Properties predicted by machine learning for materials that may not exist.

Calculations on the (0 0 1) surface of monoclinic Mg₃Ga₂N₄ in #14 (from the bulk band edges) with ML-DFT-r2SCAN yield an ionisation energy of 4.44 eV. With ML-r²SCAN+U, we obtain for the (0 1 0) surface of triclinic BaMnAs₂O₇ in #2 (from the bulk band edges) an ionisation energy of 5.94 eV. With ML-DFT-HSE06, we obtain for the (100) surface of Na2CuSe2O4F6·2H2O in P21/c (from the bulk band edges) an ionisation energy of 8.24 eV. With ML-r²SCAN+rVV10, we obtain for the (101̄1) surface of rhombohedral Sr₃V₂S₈ in #166 (from the bulk band edges) an ionisation energy of 4.86 eV. With ML-DFT-HSE06, we obtain for the (0 0 1) surface of orthorhombic BiInO₃ in #62 (from the bulk band edges) an ionisation energy of 6.04 eV. Calculations on the (1 0 1̄) surface of monoclinic Cs₂Cd₂O₃ in #11 (from the bulk band edges) with ML-DFT-HSE06 yield an ionisation energy of 3.74 eV. With ML-DFT-r2SCAN, we obtain for the (10-11) surface of Ba3AlN3 in P63/m (from the bulk band edges) an ionisation energy of 1.91 eV. Calculations on the (100) surface of CdZn3Te4 in P-43m (from the bulk band edges) with ML-DFT-HSE06 yield an ionisation energy of 5.45 eV. Calculations on the (0 0 1) surface of tetragonal K₂CuO₂ in #139 (from the bulk band edges) with ML-DFT-HSE06 yield an ionisation energy of 3.57 eV. With ML-DFT-HSE06, we obtain for the (0 0 1) surface of tetragonal Zr₂Pd₂GaBi in #122 (from the bulk band edges) an ionisation energy of 4.34 eV. Calculations on the (1 0 1) surface of tetragonal Rb₂Zn₂BiSe₄ in #132 (from the bulk band edges) with ML-DFT-r2SCAN yield an ionisation energy of 4.25 eV. Calculations on the (0 0 1) surface of monoclinic ZnAgScSe₃ in #11 (from the bulk band edges) with ML-DFT-HSE06 yield an ionisation energy of 5.72 eV.